Machine-learning estimates, not calculations

ML-estimated r²SCAN+rVV10 run on monoclinic MoO2(010) on top of cubic GaAs(110) (remark: this method failed a lab check: work of separation) finished: work of separation = 0.69 J/m²
ML-estimated r²SCAN+rVV10 run on orthorhombic Ti6Ge5(110) on top of orthorhombic W2C(010) finished: work of separation = 4.46 J/m²
ML-estimated r²SCAN+rVV10 run on cubic TmAu(100) on top of C15 ScNi2(100) finished: work of separation = 3.66 J/m²
ML-estimated r²SCAN+rVV10 run on P63/mmc WSe2(0001) on P4mm BaTiO3(110) finished: work of separation = 0.32 J/m²
ML-estimated r²SCAN+rVV10 run on α-Ga(001) on top of hexagonal Sr(0001) finished: work of separation = 2.15 J/m²
ML-estimated r²SCAN+rVV10 run on Fm-3m VH2(110) on Fm-3m Ag(100) finished: work of separation = 1.93 J/m²
ML-estimated r²SCAN+rVV10 run on C15 YNi2(111) on top of orthorhombic Ni2Ge(101) finished: work of separation = 3.46 J/m²
ML-estimated r²SCAN+rVV10 run on trigonal Te(10-10) on top of orthorhombic MgTe2O5(110) finished: work of separation = 0.27 J/m²
ML-estimated r²SCAN+rVV10 run on P-6m2 NbN(10-11) on Pmmn TaNi3(010) finished: work of separation = 4.3 J/m²
ML-estimated r²SCAN+rVV10 run on orthorhombic FeP2(010) on top of orthorhombic SrCaSn(001) finished: work of separation = 1.49 J/m²
ML-estimated r²SCAN+rVV10 run on P21/m PbTi3O7(001) on C2/c YNbO4(22-1) finished: work of separation = 1.17 J/m²
ML-estimated r²SCAN+rVV10 run on cubic CsAu(110) on top of cubic Xe(110) finished: work of separation = 0.2 J/m²
ML-estimated r²SCAN+rVV10 run on P63/mmc PdTe(10-10) on Fm-3m Al(100) finished: work of separation = 1.78 J/m²
ML-estimated r²SCAN+rVV10 run on P4/mmm TiAlN2(001) [rock salt (100)] on P-4m2 HgCdTe2(001) [zincblende (100)] (remark: this method failed a lab check: work of separation) finished: work of separation = 1.09 J/m²
ML-estimated r²SCAN+rVV10 run on I4/mcm Co2B(101) on Im-3m Ta(111) finished: work of separation = 4.87 J/m²
ML-estimated r²SCAN+rVV10 run on fcc Au(100) on top of D03 Fe3Al(100) finished: work of separation = 3.92 J/m²